Surrogate-model predictions

ML-HSE06 run on wurtzite GaN (P63mc), interstitial Ga next to interstitial H finished: binding energy (positive if they attract) (between neutral defects) = 2.5 eV
ML-predicted HSE06 run on baddeleyite (zirconia), B_Zr-F_i complex finished: binding energy (positive if they attract) (B_Zr(0) + F_i(0) → B_Zr–F_i(0)) = 1.73 eV
ML-predicted HSE06 run on 4H-SiC (P63mc), As on Si's site next to Mn on Si's site finished: binding energy (positive if they attract) (Fermi level at mid-gap) = 0.5 eV
ML-predicted HSE06 run on zinc-blende indium phosphide, Cl_P-Zn_In complex finished: binding energy (positive if they attract) (between neutral defects) = 1.89 eV